Rough figures, taken from calculations and perturbed at random.

In approximate HSE06, the maximum saddle-point energy of jumps in which the solute moves associated with migration of the C_{O}–V_{O} pair in corundum aluminium oxide (R-3c, charge state -2) (remark: At the highest saddle the closed shell isn't the lowest electronic state) is 4.22 eV.
Note on a MoSeTe/PdSe2 van der Waals heterostructure (remark: this method failed a lab check: barrier for holes): valence band offset ΔE_v (positive if lower in the top layer) with approximate r2SCAN+rVV10 with HSE06 band edges is -0.52 eV.
Going by approximate r2SCAN, the minimum energy found with respect to the nearest pair for charge -3 and defect–defect distance 4.08 Å for a fluorine–vacancy defect pair (F_{O}–V_{Ti}) in rutile (titania) (remark: sensitive to the host's soft mode; F_O–v_Ti can rearrange into a lower defect) should be 0.63 eV.
For the (0/1−) level relative to the valence band maximum of a gallium–selenium defect pair (Ga_{As}–Se_{As}) in zinc-blende gallium(III) arsenide, approximate r2SCAN yields about 0.22 eV.
The migration energy barrier along the [0 0 1] direction obtained with approximate HSE06 for S migration by the interstitial mechanism in HfSiO4 (I41/amd, zircon-type, charge -2) (remark: In r2SCAN a form with the displaced host atom further from the guest, or the host further rearranged, lies up to 0.7 eV below the lowest compact form) is about 0.18 eV.
As for MgAl2Se4 on GeS (remark: this method failed a lab check: barrier for holes), the valence band offset ΔE_v (positive if lower in the top layer) with approximate r2SCAN+rVV10 with HSE06 band edges comes out at -0.10 eV.
